Formula & Space group & Method & Density [g/cm³] \\
\hline
Pt3 Rh4 Sc21 Sn8 & P$\bar{3}$1m, #162 & ML-r2SCAN & 6.26 \\
O1 Sn1 Ti3 & Cmcm, #63 & ML-r2SCAN & 6.21 \\
O13 Sr6 V1 Zr3 & Imma, #74 & ML-r2SCAN & 5.19 \\
Cu1 Si2 Zr6 & I$\bar{4}$2m, #121 & ML-PBEsol & 6.47 \\
As3 Ba1 Ca4 P3 & I$\bar{4}$m2, #119 & ML-r2SCAN+rVV10 & 3.68 \\
S1 Sc5 Se16 Zr9 & Cmmm, #65 & ML-r2SCAN+rVV10 & 5.85 \\
Ag2MnAlSe4 & I-4 & ML-r2SCAN+rVV10 & 5.19 \\
In2 Na1 Sb3 Zn1 & P4$_2$/mmc, #131 & ML-r2SCAN & 5.26 \\